Estimated by a model fitted to DFT

When Pm-3m YPd3(111) on P63/mmc Hf(0001) is calculated with ML-predicted r2SCAN+rVV10, the work of separation is 3.88 J/m². When the interface between Mg(0001) and rhombohedral trifluoride-structured AlF3(01−12) is calculated with ML-predicted r2SCAN+rVV10 (remark: this method failed a lab check: a work of adhesion's change between two substrates), the work of separation is 0.49 J/m². When TaB2(10-12) (P6/mmm) on top of MnGa(001) (P4/mmm) is calculated with ML-predicted r2SCAN+rVV10, the work of separation is 4.47 J/m². When TaN(10-10) (P-6m2) on top of TaRu(101) (P4/mmm) is calculated with ML-predicted r2SCAN+rVV10, the work of separation is 3.27 J/m². When Ti3SiC2(0001) (P63/mmc) on top of LaSb(100) (Fm-3m) is calculated with ML-predicted r2SCAN+rVV10, the work of separation is 2.27 J/m². When NdSe(100) (Fm-3m) on top of TiB(001) (Pnma) is calculated with ML-predicted r2SCAN+rVV10, the work of separation is 2.21 J/m². We ran ML-predicted r2SCAN+rVV10 on PtCoO2(01-12) (R-3m) on top of Dy(0001) (P63/mmc) and found that its work of separation is 4.22 J/m². We ran ML-predicted r2SCAN+rVV10 on PrCd(110) (Pm-3m) on top of B13C2(01-15) (R-3m) and found that its work of separation is 3.07 J/m².